Within ML-r2SCAN meta-GGA, Ta3Fe3Ge2Sb6O24 [P1, No. 1] is found to have a lead of parallel spins over the best other order of -7 meV per magnetic atom.
Ce3PuTe8 [P63mc, No. 186] was studied in ML-r2SCAN meta-GGA, where its lead of parallel spins over the best other order equals 1 meV per magnetic atom.
Within ML-r2SCAN+U, Co24PuSi7O32F16 [Cm, No. 8] is found to have a lead of parallel spins over the best other order of -12 meV per magnetic atom.
KMnAlO4 [P2/m, No. 10] was studied in ML-r2SCAN meta-GGA, where its lead of parallel spins over the best other order equals -7 meV per magnetic atom.
Within ML-r2SCAN meta-GGA, Cr6Ga3CN2 [P63/mcm, No. 193] is found to have a lead of parallel spins over the best other order of -129 meV per magnetic atom.
Within ML-r2SCAN meta-GGA, Ce5Cu2Th2O16 [Fddd, No. 70] is found to have a lead of parallel spins over the best other order of -3 meV per magnetic atom.
Within ML-r2SCAN+U, Na2Co(CO3)2 [P-1, No. 2] is found to have a lead of parallel spins over the best other order of -3 meV per magnetic atom.
Sr10MgMnS12 [I-4m2] was studied in ML-r2SCAN meta-GGA, where its lead of parallel spins over the best other order equals -2 meV per magnetic atom.